Calculated results with some random noise added

With approximate HSE06, we obtain for the lithium-calcium pair (Liᵢ–Ca_Hf) in monoclinic hafnium oxide (remark: the host may rearrange around Ca_Hf–Li_i(+1)) a (1−/1+) CTL above the VBM of 0.69 eV.

Calculations on the vacancy-titanium pair (V_O–Ti_Mg) in periclase (magnesium oxide) with approximate HSE06 (remark: Ti_Mg–v_O(+4) may not be converged) yield a (3+/4+) CTL above the VBM of 1.33 eV.

With approximate HSE06, we obtain for the tin-sulfur pair (Sn_Si–S_Si) in diamond cubic silicon a (0/1+) CTL above the VBM of 1.04 eV.

Calculations on Ta on Hf's site next to a vacancy of O in HfZrO4 in Pc (an ordered alloy) with approximate HSE06 yield a (2−/1−) CTL above the VBM of 5.21 eV.

Calculations on the silicon-copper pair (Si_Zn–Cu_Zn) in wurtzite zinc oxide with approximate HSE06 yield a (1+/2+) CTL above the VBM of 1.71 eV.

With approximate HSE06, we obtain for the oxygen-oxygen pair (Oᵢ–Oᵢ) in alpha-alumina a (2−/0) CTL above the VBM of 4.28 eV.

With approximate HSE06, we obtain for the hydrogen-vacancy pair (Hᵢ–V_In) in IGZO in P2/m (chemically ordered alloy) (remark: v_In–H_i(+2) can rearrange into a lower defect; the host may rearrange around v_In–H_i(+2); the host may rearrange around v_In–H_i(+1)) a (1+/2+) CTL above the VBM of 0.45 eV.

Calculations on the zirconium-boron pair (Zr_Al–B_Al) in wurtzite aluminum nitride in P6₃mc with approximate HSE06 yield a (1+/2+) CTL above the VBM of -0.11 eV.